# Neural-network predictions for real and hypothetical materials

With ML-r2SCAN+rVV10 with HSE06 band edges, we obtain for the Hf(10-10)/1L-WSSe (Se side down) contact (remark: this method failed a lab check) an n-type barrier height of 0.78 eV.
With ML-r2SCAN, we obtain for a nickel(II) orthosilicate(0 0 1) slab in Pbca (from the bulk band edges) a VBM depth below vacuum of 6.62 eV.
Calculations on U3HfN4 in P2/c with ML-r2SCAN yield a predicted electronic band gap of 0.00 eV.
With ML-r2SCAN+rVV10, we obtain for cubic NiAl(110) deposited on perovskite YScO3(100) (remark: this method failed a lab check) an interfacial work of separation of 1.52 J m⁻².
With ML-r2SCAN+rVV10 with HSE06 band edges, we obtain for a monoclinic Ag2SiS3(001)/InBN2(100) (Pmc21) [wurtzite (11-20)] heterostructure an E_v(Ag2SiS3) - E_v(InBN2) of -0.27 eV.
With ML-r2SCAN with hybrid band edges, we obtain for an a-Y0.9In0.1O1.5/4H-SiC gate stack (remark: a learned potential made the glass; this method failed a lab check) a conduction-edge offset (Y0.9In0.1O1.5 relative to 4H-SiC) of -0.55 eV.
Calculations on the Ga0.1875In0.8125As/In0.5Al0.25Ga0.25As0.5625Sb0.4375 interface, pseudomorphic on AlAs(001) with ML-HSE06+SOC (remark: this method failed a lab check) yield an E_v(In0.8125Ga0.1875As) - E_v(In0.5Al0.25Ga0.25As0.5625Sb0.4375) of -0.36 eV.
Calculations on the InAs(001)/Er3Si5 interface with ML-r2SCAN yield an interface energy E_int of 0.09 J m⁻².
With ML-r2SCAN, we obtain for RhAl2Te4 in P4/nnc (remark: without LO-TO splitting) a highest-frequency Γ mode without LO–TO splitting of 365 cm⁻¹.
Calculations on Gd2H2FBr3 in P3m1 with ML-r2SCAN+rVV10 yield a hole effective mass m_h* of 2.12 m_e.
With ML-r2SCAN+rVV10, we obtain for amorphous Ta2O5–SiO2–Y2O3 (28.8 mol% Ta2O5, 48.5 mol% SiO2, 22.7 mol% Y2O3) (remark: a learned potential made the glass) a formation energy E_f of -3.26 eV/atom.
Calculations on a K2LaSb4O12Cl(10-14) slab in R-3 (from the bulk band edges) with ML-HSE06 yield a VBM depth below vacuum of 7.95 eV.
Calculations on Mo3Zn2AlN in Fd-3m with ML-r2SCAN yield a compression modulus of 225 GPa.
Calculations on ScHfAsP in R3m with ML-HSE06 yield a predicted electronic band gap of 0.00 eV.
With ML-r2SCAN+rVV10, we obtain for the (221) surface of CdIn4GaAg4 in Cmme a work function φ of 4.22 eV.
With ML-r2SCAN+rVV10 with HSE06 band edges, we obtain for a fluorite CaF2(110)/tetragonal InGaAs2(100) [zincblende (110)] heterostructure, fit 2 an E_v(CaF2) - E_v(InGaAs2) of -5.73 eV.
With ML-r2SCAN, we obtain for TlGaNi2Pd12 in Cc a bare plasma frequency ω_pl of 3.12 eV.
With ML-r2SCAN, we obtain for YPd2Ge3 in P6/mmm a shear modulus of elasticity of 39.0 GPa.
Calculations on Pm-3m NbIr3(100) on P21/c La2Si2O7(001) with ML-r2SCAN+rVV10 (remark: this method failed a lab check) yield an interfacial work of separation of 1.72 J m⁻².
Calculations on the (0001) surface of K2Pb(SeO3)2 in R-3m with ML-r2SCAN+rVV10 yield a specific surface energy of 0.30 J m⁻².
Calculations on HfTaP2 in Pmmn with ML-LDA yield a compression modulus of 188 GPa.
Calculations on BaSn0.25Ti0.75O3/NaTaO3 on BaSn0.25Ti0.75O3(001) with an ML model of a dielectric-dependent hybrid+SOC (remark: this method failed a lab check) yield an E_v(BaSn0.25Ti0.75O3) - E_v(NaTaO3) of 0.05 eV.
With an ML model of the study of a defect (r2SCAN, against HSE06's band edges), we obtain for a germanium interstitial in strontium titanium oxide in Pm-3m (remark: further charges may be stable) a mid-gap defect formation energy in the most favourable chemical-potential limit of 1.72 eV.
Calculations on SmBS3 in Pna21 with ML-r2SCAN (remark: without LO-TO splitting) yield a highest-frequency Γ mode without LO–TO splitting of 883 cm⁻¹.